## monoclinic ThLi2Te3 (No. 12)
ML-DFT-r2SCAN results
K0: 27.1 GPa

## Au2Ga (Pnma)
ML-DFT-r2SCAN results
K0: 119 GPa

## orthorhombic ordered Ba1.2Sr0.8CdSb2 (No. 65)
ML-r²SCAN+rVV10 results
K0: 36.7 GPa

## rhombohedral Mn3Li4Se5 (No. 160)
ML-DFT-r2SCAN results
K0: 40.5 GPa

## tetragonal Au4MnLa2Ge3 (No. 115)
ML-DFT-r2SCAN results
K0: 100 GPa

## Mn2Al (Cmcm)
ML-DFT-r2SCAN results
K0: 84 GPa

## Ba7MnRu16O48 (Cm)
ML-DFT-r2SCAN results
K0: 85 GPa

## tetragonal CuBa2Te3 (No. 115)
ML-DFT-r2SCAN results
K0: 33.4 GPa